Estimated by a model fitted to DFT

ML-predicted HSE06 run on monoclinic zirconium oxide, Ta at the Zr position next to Al at the Zr position finished: pairing energy for (Al_{Zr}–Ta_{Zr})^{2+} formed from Al_{Zr}^{+} + Ta_{Zr}^{+} (> 0 is attractive) = 0 eV
ML-HSE06 run on wurtzite AlN in P63mc, Cl on N's site next to a vacancy of N finished: pairing energy for (Cl_{N}–V_{N})^{+} formed from Cl_{N}^{+} + V_{N}^{0} (> 0 is attractive) = 1.82 eV
estimated HSE06 run on alpha-quartz SiO2 in P3221, O on Si's site next to P on Si's site finished: pairing energy for (O_{Si}–P_{Si})^{0} formed from O_{Si}^{-} + P_{Si}^{+} (> 0 is attractive) = 1.83 eV
ML-predicted HSE06 run on β-gallia in C2/m, monoclinic, Te at the O position next to Al at the Ga position finished: pairing energy for neutral pair from neutral constituents (> 0 is attractive) = -0.03 eV